Estimates for ideal, clean interfaces

[estimated r²SCAN+rVV10] ZrNi3(0001)/ErMg(100) stack: work of separation = 3.3 J/m²
[estimated r²SCAN+rVV10] hexagonal La(0001)/FeAl6(001) stack: work of separation = 2.6 J/m²